| formula | theory | shortest interfacial contact distance [Å] |
|---|---|---|
| P6/mmm aluminum diboride (101̄1) on top of P6₃/mmc BaAgP(101̄0), fit 2 | ML-r2SCAN+rVV10 | 2.1 |
| Pmc2₁ AlInN₂(010) [wurtzite (10-10)] on top of R3̄m GST124(0001) | ML-r2SCAN+rVV10 | 2.4 |
| I222 Ag₂BaSnS₄(001) on top of Pnma tin selenide (100) | ML-r2SCAN+rVV10 | 3.1 |
| F4̄3m aluminum antimonide (110) on top of Cc dicopper tin trisulfide (010) | ML-r2SCAN+rVV10 | 2.3 |
| P4̄m2 InGaP₂(100) [zincblende (110)] on top of P4/mmm CoPt(101) | ML-r2SCAN+rVV10 | 2.2 |
| Fm3̄m sodium chloride (100) on top of P4₂/ncm gold(I) bromide (001) | ML-r2SCAN+rVV10 | 3.3 |
| Fm-3m TaC(100) on P63/mmc Pt2Si3(0001) | ML-r2SCAN+rVV10 | 2.0 |
| C2/m Ni₃Sn₄(100) on top of I4₁/amd zirconium silicate (110) | ML-r2SCAN+rVV10 | 1.9 |
| P6₃/mmc carbon(0001) on top of C2/m tantalum ditelluride (201̄) | ML-r2SCAN+rVV10 | 3.6 |
| P6/mmm hafnium diboride (112̄0) on top of P6₃/mcm Hf₅Ge₃(101̄0) | ML-r2SCAN+rVV10 | 2.3 |
| P6₃/mmc cadmium(0001) on top of I4/mmm tungsten disilicide (001) | ML-r2SCAN+rVV10 | 2.7 |
| Fm3̄m gold(111) on top of P312 SrGeTeO₆(112̄0) | ML-r2SCAN+rVV10 | 2.2 |
| I4/mcm potassium azide (112) on top of P4₂/mnm nickel fluoride (101) | ML-r2SCAN+rVV10 | 2.1 |
| Cmcm Sr3Sn2O7(100) on P4mm PbTiO3(100) | ML-r2SCAN+rVV10 | 1.9 |
| Fm3̄m calcium fluoride (111) on top of P3̄m1 hafnium disulfide (0001) | ML-r2SCAN+rVV10 | 3.0 |
| Fm3̄m sodium sulfide (111) on top of R3̄m RbSmSe₂(101̄4) | ML-r2SCAN+rVV10 | 2.8 |